According to ML-DFT (r2SCAN), Cr5 Si1 in No. 12 has an imaginary dielectric function ε2 (interband only) at 2 eV of 27.
According to ML-DFT (r2SCAN), Mg7 Rh2 Zr11 in No. 160 has an imaginary dielectric function ε2 (interband only) at 2 eV of 22.
At the ML-DFT (r2SCAN) level, LaRhPtGa2 in P4/nmm shows an imaginary dielectric function ε2 (interband only) at 2 eV of 17.
According to ML-DFT (r2SCAN), Ir7 Pt2 in No. 162 has an imaginary dielectric function ε2 (interband only) at 2 eV of 32.